None of the values below was calculated or measured; each is a machine-learned estimate of what the named method would yield. Some random noise has been added.

The short answer is that the estimated HSE06 pairing energy for neutral defects (isolated defects minus complex) for a complex of Ta in an interstitial position and Sb substituting for C (Ta_i–Sb_C) in 3C-SiC (F-43m, cubic) is about 0.1 eV.
In estimated HSE06, the binding energy (positive if they attract) (between neutral defects) associated with a fluorine–carbon defect pair (F_O–C_O) in α-quartz germanium dioxide (P3121, No. 152) is 3.0 eV.
Within the estimated HSE06 approximation, the binding energy (> 0 is attractive) for neutral pair from neutral constituents for Mn incorporated on the Si sublattice adjacent to As incorporated on the Si sublattice in ZrSiO4 (No. 141) takes the value about 4.31 eV.
The table lists the estimated HSE06 E_bind for neutral pair from neutral constituents (isolated defects minus complex) for Mg-site Au adjacent to Mg-site B in MgO as 5.5 eV.
The estimated HSE06 result for the E_b (neutral defects, energy released on pairing) of the complex formed by a Na interstitial and a Zr dopant on a Ca site in calcium difluoride (CaF2) (Fm-3m, cubic) is about 0.2 eV.
Question: For a P(O)-Pd(Al) pair in alpha-alumina, what is the Eb (neutral pair from neutral constituents, > 0 is attractive) in estimated HSE06? Answer: 2.3 eV.
In the estimated HSE06 description of Na on Zr's site next to interstitial N in HfZrO4 (Pc, an ordered alloy), the pairing energy for neutral pair from neutral constituents (energy cost of separating the pair) is about 2.9 eV.
The complex binding energy (neutral defects, positive = bound) obtained with estimated HSE06 for the complex formed by N at an interstitial site and a Pt dopant on an Al site in rhombohedral LaAlO$_3$ is 1.4 eV.
The estimated HSE06 prediction for the binding energy (positive = bound) for neutral defects of a complex of substitutional Cl on the Sb site and substitutional N on the Sb site in zinc blende GaSb is about 0.9 eV.
Within the estimated HSE06 approximation, the E_bind for neutral pair from neutral constituents (energy released on pairing) for a fluorine-site vacancy neighboring interstitial cobalt in cubic CaF₂ takes the value 1.4 eV.
In estimated HSE06, the binding energy (positive if they attract) (between neutral defects) associated with the Bi-Ti pair (Bi_{O}–Ti_{i}) in HfZrO4 (hafnium zirconate) (No. 7, ordered arrangement of the alloy atoms) is 2.9 eV.
Property: binding energy (positive if they attract) (between neutral defects); system: a substitutional nitrogen impurity at the sulfur site complexed with a substitutional platinum impurity at the molybdenum site (N_{S}–Pt_{Mo}) in 2H-moly disulfide; estimated HSE06 value: 0.1 eV.
